Approximate values: calculated results with some random noise added.

Using approximate r2SCAN with HSE06 band edges, we find that the hole injection barrier for the ZrZn/6H-SiC(0001) interface (remark: this method failed its lab check) is about 2.2 eV.
Checked the approximate HSE06 + spin-orbit coupling conduction band lineup (In0.9375Al0.0625P measured from In0.5Al0.375Ga0.125As) for In0.5Al0.375Ga0.125As/In0.9375Al0.0625P on In0.9375Al0.0625P(110) and got about -0.18 eV.
System: a N substitutional on O (N_O) in corundum (Al2O3) (remark: N_O(+4) may not be converged); functional: approximate r2SCAN; transition level ε(4+/3+) measured from the VBM: about -0.78 eV.
Next is Ni diffusing interstitially in zircon-type O4SiZr (#141, neutral charge state), where approximate r2SCAN puts the upper limit of the migration energy for three-dimensional diffusion at 2.29 eV.
The approximate r2SCAN functional places the barrier to migration along the (1 0 0) plane for P diffusing interstitially in monoclinic HfO2 (#14, 1- charge state) at about 1.58 eV.
Within approximate HSE06, the transition level ε(+/0) measured down from the CBM for a pair made of a Li substitutional on Ga and H at an interstitial site (Li_Ga–H_i) in monoclinic Ga2O3 comes to about 3.63 eV.
For a Bi2O2Se(103) [I4/mmm]/Ge3N4(10-10) [P31c] junction, the conduction band lineup (Bi2O2Se measured from Ge3N4) expected from approximate r2SCAN+rVV10 with HSE06 band edges is -2.80 eV.
